Approximate values from a learned model for materials that may not exist

orthorhombic Li₄Zn₂Si₅O₁₄ [Pbcn] / ML-r²SCAN / electronic part of the relative permittivity at the r²SCAN level: 2.5
triclinic C₁₄H₁₃NO₅ [P1] / ML-r²SCAN / electronic part of the relative permittivity at the r²SCAN level: 2.9
monoclinic Li₅MgZnP₃ [Cm] / ML-r²SCAN / electronic part of the relative permittivity at the r²SCAN level: 7.0
monoclinic PtN₂Se₂ [C2/m] / ML-r²SCAN and r²SCAN+rVV10 / ε_inf: 7.7
monoclinic Sr₂ZrGe₃O₈ [Pc] / ML-HSE06 / ε_inf: 3.9
AgNbB2O6 [Pmn21] / ML-r²SCAN / electronic part of the relative permittivity at the r²SCAN level: 3.9
CaAu2(CrO4)4 [C2/m] / ML-HSE06 / ε_inf: 3.8
triclinic ordered Mg₀.₅Zn₀.₅AlGaTe₂Se₂ [P1] / ML-HSE06 / ε_inf: 6.6